Machine-learning estimates for possibly hypothetical materials (not first-principles results):

When an orthorhombic POCl$_{2}$F(1 0 0) slab in #62 is calculated with ML-r²SCAN+rVV10, the ionization potential is 8.10 eV.